The following values are all machine-learning estimates of the named functional's results, rather than calculations or measurements. Some random noise has been added.

The ML-estimated r2SCAN+rVV10 value of the relaxed work of adhesion for the interface between K(110) and anti-CdI2-type Ta2C(01-11) containing an amount of O equivalent to 2.33 ML (remark: this method has passed no lab check, and failed one on pairs that react) is 1.7 J/m2.
Entry for Cd(0001)/ZrO2(101) (tetragonal zirconia structure) with Cl impurities at 1.2e15 cm⁻² between film and substrate (remark: not checked against measurements): ML-estimated r2SCAN relaxed work of separation (impurity left on the energetically preferred surface) = 0.1 J/m².
With the ML-estimated r2SCAN+rVV10 functional, the relaxed work of separation for Sn(100) on litharge-type SnO(001) with 7.0 F atoms per square nanometre trapped beneath the film (remark: this method failed a lab check: a work of adhesion's change between two substrates) works out to about 0.6 J/m2.
Within the ML-estimated r2SCAN approximation, the relaxed work of separation (impurity left on the energetically preferred surface) for the Mg(0001)/W-ended CuAl2-type W2B(001) interface with S impurities at 4.9e14 cm⁻² (remark: not checked against measurements) takes the value about 1.2 J/m².
ML-estimated r2SCAN+rVV10 predicts the relaxed adhesion energy (work per area to split the interface, minimized over which surface keeps the impurity) for a layer of Ba(110) on a substrate of bixbyite-type Sc2O3(110) with 8.8e14 atoms/cm² of H sandwiched between them (remark: this method failed a lab check: a work of adhesion's change between two substrates) to be about 1.07 J/m2.
The table lists the ML-estimated r2SCAN relaxed work of separation (impurity left on the energetically preferred surface) for the Cu(001)/α-cristobalite-type SiO2(101) boundary decorated with 13.5 atoms/nm² of B (remark: not checked against measurements) as 0.3 J/m².
Turning to Ta(110) in contact with scheelite-type LiYF4(101) across an interface containing C at a dose of 1.1e15 cm^-2 (remark: this method failed a lab check: a work of adhesion's change between two substrates), the ML-estimated r2SCAN+rVV10 separation energy per unit area (after relaxation, impurity kept on the side that minimizes the energy) amounts to about 0.72 J/m2.
For an overlayer of CoAl(110) on MoB2(01-12) (rhombohedral MoB2 structure) with an amount of Al equivalent to 0.58 ML at the buried interface (remark: this method has passed no lab check, and failed one on pairs that react), the relaxed work of separation (impurity left on the energetically preferred surface) at the ML-estimated r2SCAN+rVV10 level of theory is 3.5 J/m2.
The short answer is that the ML-estimated r2SCAN+rVV10 work of separation after relaxation for YF3(010) (β-YF3 structure) coated with Sn(100), with 1.3e15 atoms/cm² of B at the boundary (remark: this method failed a lab check: a work of adhesion's change between two substrates) is about 0.5 J/m².
The ML-estimated r2SCAN result for the relaxed work of adhesion of the Ni(001)/SrO-ended cubic perovskite-type SrTiO3(001) interface after the addition of an amount of N equivalent to 0.23 ML (remark: not checked against measurements) is 0.5 J/m2.
The ML-estimated r2SCAN+rVV10 work of separation after relaxation for the TiN(001)/BaO-ended BaTiO3(001) (cubic perovskite structure) interface with H at a dose of 8.8e14 cm^-2 (remark: this method failed a lab check: a work of adhesion's change between two substrates) is 0.5 J/m².
